# A fitted model's guesses

ML-r²SCAN with HSE06 band edges predicts that As vacancy in Ba2SnSiAs4 (space group I-4) (remark: further charges may be stable) has a (+/0) charge transition level above the VBM of 0.56 eV.

ML-r²SCAN+rVV10 gives Ca18Sb11Au3 (space group Cmm2) a shear modulus G of 25.6 GPa.